Neural-network predictions for known or invented materials (not calculations):

At the ML-r2SCAN meta-GGA level, AgPt2Pd8 (No. 12) shows a modulus of rigidity of 55 GPa. According to ML-r2SCAN meta-GGA, WCrLa3O6S3 (No. 176) has a modulus of rigidity of 59 GPa.